Estimates, from a fitted model

Columns: ML-estimated fundamental gap [electron volts]; ML-estimated highest Γ-point phonon frequency [meV]
SrCaTeF | 2.5, 30.8
Cs1.85Rb0.15Hg3I8 | 2.5, 23.4
Tl0.8Cu1.2GeTe3 | 0.42, 28.5
Cs2ZnSe2 | 3.5, 27.4
MnSmAs2ClO6 | 3.4, 107
Cs3Bi0.07Sb1.93Br9 | 2.5, 25.9
HfCs2Br6 | 4.2, 26.8
Er0.8Y0.2Br3 | 5.0, 28.1